Estimated by a model fitted to DFT

{"compound": "Pb2OClF(010) [Cmme] on top of PtP2(100) [Pa-3]", "method": "ML-estimated r²SCAN+rVV10", "interfacial work of separation [J m⁻²]": 0.7}
{"compound": "P21/m TaSe3(001) on Fm-3m Rh(111)", "method": "ML-estimated r²SCAN+rVV10", "interfacial work of separation [J m⁻²]": 1.9}
{"compound": "Cu6Sn5(110) [C2/c] on top of Sn(100) [I41/amd]", "method": "ML-estimated r²SCAN+rVV10", "interfacial work of separation [J m⁻²]": 1.4}
{"compound": "La3TaO7(110) [Cmcm] on top of TlBiTe2(0001) [R-3m]", "method": "ML-estimated r²SCAN+rVV10", "interfacial work of separation [J m⁻²]": 0.9}
{"compound": "Ni2Ge(100) [Pnma] on top of LuRh2(110) [Fd-3m]", "method": "ML-estimated r²SCAN+rVV10", "interfacial work of separation [J m⁻²]": 3.5}
{"compound": "AgMg(110) on a X1 oxyorthosilicate-type La2SiO5(−101) substrate", "method": "ML-estimated r²SCAN+rVV10", "remark": "this method failed a lab check: a work of adhesion's change between two substrates", "interfacial work of separation [J m⁻²]": 0.9}
{"compound": "CaGeN2(110) [I-42d] on top of TeO2(110) [P41212]", "method": "ML-estimated r²SCAN+rVV10", "interfacial work of separation [J m⁻²]": 1.9}
{"compound": "LaSn3(111) [Pm-3m] on top of Pd4S(100) [P-421c]", "method": "ML-estimated r²SCAN+rVV10", "interfacial work of separation [J m⁻²]": 3}
{"compound": "MgAl2O4(110) [Fd-3m] on top of TiCoSb(110) [F-43m]", "method": "ML-estimated r²SCAN+rVV10", "interfacial work of separation [J m⁻²]": 2}
{"compound": "Ca(001) on an ilmenite-type MgTiO3(10−14) substrate", "method": "ML-estimated r²SCAN+rVV10", "remark": "this method failed a lab check: a work of adhesion's change between two substrates", "interfacial work of separation [J m⁻²]": 1.4}
{"compound": "Dy(10-11) [P63/mmc] on top of La2BiO2(103) [I4/mmm]", "method": "ML-estimated r²SCAN+rVV10", "interfacial work of separation [J m⁻²]": 1.7}
{"compound": "NbN(10-11) [P-6m2] on top of Co(10-11) [P63/mmc]", "method": "ML-estimated r²SCAN+rVV10", "interfacial work of separation [J m⁻²]": 4}
{"compound": "W(111) [Im-3m] on top of Hf3Ge2(111) [P4/mbm]", "method": "ML-estimated r²SCAN+rVV10", "interfacial work of separation [J m⁻²]": 4.3}
{"compound": "Mo2N(001) [I41/amd] on top of CdSe(10-10) [P63mc]", "method": "ML-estimated r²SCAN+rVV10", "remark": "this method failed a lab check: work of separation", "interfacial work of separation [J m⁻²]": 1.6}
{"compound": "Nb5Te4(110) [I4/m] on top of HfS2(0001) [P-3m1]", "method": "ML-estimated r²SCAN+rVV10", "remark": "this method failed a lab check: work of separation", "interfacial work of separation [J m⁻²]": 0.3}
{"compound": "Hf(0001) on a rock salt-type VC(001) substrate", "method": "ML-estimated r²SCAN+rVV10", "remark": "this method has passed no lab check, and failed one on pairs that react", "interfacial work of separation [J m⁻²]": 4.2}
{"compound": "Cs(110) [Im-3m] on top of TiO2(110) [P42/mnm]", "method": "ML-estimated r²SCAN+rVV10", "remark": "this method failed a lab check: work of separation", "interfacial work of separation [J m⁻²]": 1.1}
{"compound": "NbAs2(20-1) [C2/m] on top of MgAg(100) [Pm-3m]", "method": "ML-estimated r²SCAN+rVV10", "interfacial work of separation [J m⁻²]": 2.2}
{"compound": "Ru(0001) [P63/mmc] on top of ScAuSn(100) [F-43m]", "method": "ML-estimated r²SCAN+rVV10", "remark": "this method failed a lab check: work of separation", "interfacial work of separation [J m⁻²]": 3.1}